Machine-learning estimates, not calculations

| Crystal | Symmetry | Case | Method | Remark | Result |
|---|---|---|---|---|---|
| alpha-quartz SiO2 | - | Li on Si's site next to interstitial Na | ML-predicted HSE06 | shallow levels aren't counted | +1/0 thermodynamic level (from VBM) 1.15 eV |
| 4H-SiC | P63mc | substitutional Y on the Si site as a nearest neighbour of the Li interstitial | ML-predicted HSE06 | shallow levels aren't counted | thermodynamic charge transition level (+1/0) from the valence band 0.39 eV |
| C | Fd-3m | Cl on C's site next to interstitial Cr | ML-estimated HSE06 | shallow levels aren't counted | transition level above valence band (0/-1) 3.85 eV |
| wurtzite AlN | P63mc | complex of iron at an aluminum site and an iron atom occupying an aluminum site | ML-predicted HSE06 | shallow levels aren't counted | E(0/-1) − E_VBM 3.33 eV |
| hexagonal La2O3 | - | Nb at a site normally held by La immediately neighbouring Sr on the La sublattice | surrogate HSE06 | shallow levels aren't counted | E(-2/-3) − E_VBM 5.17 eV |
| zinc-blende CdTe | - | Al replacing a Cd atom paired with a Cl atom at an interstitial site | ML-HSE06 | shallow levels aren't counted | E(+2/0) − E_VBM 0.24 eV |
| sapphire (Al2O3) | - | As on Al's site next to Zr on Al's site | ML-estimated HSE06 | shallow levels aren't counted | -1/-2 charge-state transition energy above the VBM 6.86 eV |
| ceria (CeO2) | - | As_Ce-Y_Ce pair | ML-estimated HSE06 | shallow levels aren't counted | -2/-4 ionization level above the VBM 3.4 eV |
| monoclinic ZrO2 | - | Ti_Zr-W_Zr pair | ML-estimated HSE06 | shallow levels aren't counted | E(+3/+2) − E_VBM 0.1 eV |
| molybdenite (MoS2) | P63/mmc | Si_Mo-Li_i complex | ML-HSE06 | shallow levels aren't counted | E(0/-1) − E_VBM 0.25 eV |
| anatase TiO2 | I41/amd | As on O's site next to F on O's site | ML-estimated HSE06 | shallow levels aren't counted | +8/+6 level relative to the VBM 1.29 eV |
| quartz-type GeO2 | - | 1NN complex of S on the O sublattice with the Si_Ge substitutional defect | ML-predicted HSE06 | shallow levels aren't counted | thermodynamic charge transition level (+3/+2) from the valence band 0.1 eV |